an AlInN<sub>2</sub>(100) [wurtzite (11-20)]/MgH<sub>2</sub>(110) heterostructure, lattice match 2 was studied in ML-r²SCAN+rVV10 with HSE06 band edges, where its valence band offset of the film with respect to the substrate equals 1.20 eV.
Within ML-r²SCAN+rVV10 with HSE06 band edges, P-1 CaGe2O5(010) on Pmmm KAuO2(011) is found to have a valence band offset of the film with respect to the substrate of -1.47 eV.
a hexagonal GaN(11-20)/PbTe(110) heterostructure was studied in ML-r²SCAN+rVV10 with HSE06 band edges, where its valence band offset of the film with respect to the substrate equals -1.43 eV.
a BaTe(100)/NiWO<sub>4</sub>(010) heterostructure was studied in ML-r²SCAN+rVV10 with HSE06 band edges, where its valence band offset of the film with respect to the substrate equals 2.49 eV.
Within ML-r²SCAN+rVV10 with HSE06 band edges, Pnma Sb2Se3(100) on F-43m GaP(100) is found to have a valence band offset of the film with respect to the substrate of -0.46 eV.
a SrS(100)/Y<sub>2</sub>O<sub>3</sub>(110) heterostructure was studied in ML-r²SCAN+rVV10 with HSE06 band edges, where its valence band offset of the film with respect to the substrate equals 1.39 eV.
Within ML-r²SCAN+rVV10 with HSE06 band edges, Fd-3m Y2Ti2O7(100) on R-3m Th3N4(0001) is found to have a valence band offset of the film with respect to the substrate of -2.70 eV.
Within ML-r²SCAN+rVV10 with HSE06 band edges, a BaMg<sub>2</sub>Sb<sub>2</sub>(0001)/CuGaSe<sub>2</sub>(101) heterostructure is found to have a valence band offset of the film with respect to the substrate of 0.55 eV.
Within ML-r²SCAN+rVV10 with HSE06 band edges, I-42m Cu2WS4(001) on P212121 ZnO2H2(001) is found to have a valence band offset of the film with respect to the substrate of 1.07 eV.
Within ML-r²SCAN+rVV10 with HSE06 band edges, an Y<sub>2</sub>Si<sub>2</sub>O<sub>7</sub>(010)/NaF(100) heterostructure is found to have a valence band offset of the film with respect to the substrate of 2.73 eV.
Within ML-r²SCAN+rVV10 with HSE06 band edges, Cmcm AgCuS(010) on R-3c IrF3(0001) is found to have a valence band offset of the film with respect to the substrate of 0.57 eV.
a hexagonal CdSe(10-10)/TiO<sub>2</sub>(100) [P4<sub>2</sub>/mnm] heterostructure was studied in ML-r²SCAN+rVV10 with HSE06 band edges, where its valence band offset of the film with respect to the substrate equals 2.15 eV.
an AlN(11-20)/AlN(10-10) heterostructure was studied in ML-r²SCAN+rVV10 with HSE06 band edges, where its valence band offset of the film with respect to the substrate equals 0.14 eV.
a ZrS<sub>2</sub>(0001)/Ca<sub>2</sub>GeO<sub>4</sub>(010) heterostructure was studied in ML-r²SCAN+rVV10 with HSE06 band edges, where its valence band offset of the film with respect to the substrate equals 0.39 eV.
Within ML-r²SCAN+rVV10 with HSE06 band edges, a HfSiO<sub>4</sub>(101)/BaAgSb(10-12) heterostructure is found to have a valence band offset of the film with respect to the substrate of -4.78 eV.
a MgTi<sub>2</sub>O<sub>5</sub>(023)/CdSiAs<sub>2</sub>(101) heterostructure was studied in ML-r²SCAN+rVV10 with HSE06 band edges, where its valence band offset of the film with respect to the substrate equals -3.31 eV.
a NaCl(100)/HoN(100) heterostructure was studied in ML-r²SCAN+rVV10 with HSE06 band edges (remark: 4f levels left out), where its valence band offset of the film with respect to the substrate equals -4.06 eV.
Within ML-r²SCAN+rVV10 with HSE06 band edges, a Sb<sub>2</sub>Te<sub>2</sub>Se(0001)/SrMnO<sub>3</sub>(100) heterostructure is found to have a valence band offset of the film with respect to the substrate of 1.41 eV.
I41/amd ZrSiO4(100) on Pm-3m BaSnO3(100) was studied in ML-r²SCAN+rVV10 with HSE06 band edges, where its valence band offset of the film with respect to the substrate equals -0.66 eV.
a Mg<sub>4</sub>Nb<sub>2</sub>O<sub>9</sub>(0001)/AlAs(110) heterostructure was studied in ML-r²SCAN+rVV10 with HSE06 band edges, where its valence band offset of the film with respect to the substrate equals -2.23 eV.
Within ML-r²SCAN+rVV10 with HSE06 band edges, an IrF<sub>3</sub>(10-14)/FeSe<sub>2</sub>(101) heterostructure is found to have a valence band offset of the film with respect to the substrate of 0.04 eV.
a CaZn<sub>2</sub>P<sub>2</sub>(0001)/KErS<sub>2</sub>(0001) heterostructure was studied in ML-r²SCAN+rVV10 with HSE06 band edges (remark: 4f levels left out), where its valence band offset of the film with respect to the substrate equals -0.85 eV.
a TiO<sub>2</sub>(100) [P4<sub>2</sub>/mnm]/ZnSnF<sub>6</sub>(01-12) heterostructure was studied in ML-r²SCAN+rVV10 with HSE06 band edges, where its valence band offset of the film with respect to the substrate equals 2.36 eV.
Within ML-r²SCAN+rVV10 with HSE06 band edges, an InGa<sub>3</sub>N<sub>4</sub>(010) [wurtzite (11-20)]/cubic ZnS(100) heterostructure is found to have a valence band offset of the film with respect to the substrate of 0.60 eV.